The numbers that follow are not calculations or measurements: all are machine-learned estimates of what the specified method would give. Some random noise has been added.

In this work, the complex binding energy (sum of the two neutral formation energies minus that of the neutral pair) for Cl at an interstitial site and F substituting for O on neighbouring sites in TiO2 (P42/mnm) at the ML-HSE06 level is 2.2 eV.
Within ML-r2SCAN, the segregation energy (negative when the best interface site is more stable than a site inside the semiconductor) for the Sn-on-Si substitution in the interfacial region of PdGe (MnP type)/Si(111) (remark: an idealized interface) comes to -0.7 eV.
The ML-HSE06 functional places the binding energy for the nearest-neighbour configuration of a single Cr interstitial and the Co interstitial in SiGe, ordered as zinc blende (the real alloy is random) (remark: all defects neutral) at 0.79 eV.
The association energy (energy released on pairing, with all species neutral) that ML-HSE06 assigns to silicon with a substitutional Mo atom sitting right next to Al at an interstitial site is 2.28 eV.
The ML-HSE06 data give the total cluster binding energy for a single As4V defect in germanium (remark: all defects neutral) as 5.9 eV.
The ML-r2SCAN+rVV10 value of the work of separation (relaxed, with the impurity staying on whichever surface gives the lower energy) for Al(111)/SrF2(110) (fluorite structure) with Si impurities at 4.3e14 cm⁻² between film and substrate (remark: this method failed a lab check: a work of adhesion's change between two substrates) is 0.48 J/m2.
We consider C occupying one Si site at the amorphous Lu0.8Ti0.2O1.6/Si(001) interface (remark: an idealized interface; a learned potential made the glass), for which the ML-r2SCAN interfacial segregation energy (energy at the preferred interface site, taking the semiconductor interior as zero) is -1.63 eV.
With exchange and correlation described by ML-r2SCAN, the work of separation (relaxed, with the impurity staying on whichever surface gives the lower energy) for a layer of Pd(001) on a substrate of ζ-Fe2N-type W2C(111) with 5.1 C atoms per square nanometre sandwiched between them (remark: not checked against measurements) is 2.9 J/m².
Question: For the nearest-neighbour configuration of the Se-on-O substitution and the Pd_i defect in HfO2 (Pca21) (remark: all defects neutral), what is the defect-pair binding energy in ML-HSE06? Answer: 0.5 eV.
For the first-neighbour pair formed by a substitutional Nb atom and Sn at a site normally held by Ge in germanium, the pair binding strength (energy by which the neutral pair lies below its separate neutral constituents) expected from ML-HSE06 is 0.4 eV.
This section concerns substitutional S on the O site paired with a vacancy left by a missing Ti atom at nearest-neighbour distance in rutile TiO2, whose neutral-state binding energy in ML-HSE06 is 5.13 eV.
The entry for a monovacancy with four Se substituted in its first shell in germanium after capturing an extra Zn atom between lattice sites records the ML-HSE06 interstitial trapping energy (energy before capture minus energy after, neutral charge states throughout) as about 1.5 eV.
This section concerns the Mg-on-Zn substitution and the Ti-on-In substitution in adjacent positions in the crystalline InGaZnO4, with Ga and Zn ordered in rows lattice, whose neutral-state binding energy in ML-HSE06 is about 1.3 eV.
